# Output of a DFT surrogate for known or invented materials

Q: What does ML-r²SCAN give for Ga in Pt at 500 K?
A: The ΔG$_{seg}$ (bulk → GB) is -0.11 eV.

Q: What does ML-r²SCAN give for bismuth in palladium at 400 K?
A: The ΔG$_{seg}$ (bulk → GB) is -0.46 eV.

Q: What does ML-r²SCAN give for Au in Ti at 450 K?
A: The ΔG$_{seg}$ (bulk → GB) is -0.35 eV.

Task: estimate the ML-r²SCAN result for oxygen in tungsten at 800 K.
Answer: ΔG$_{seg}$ (bulk → GB) -3.13 eV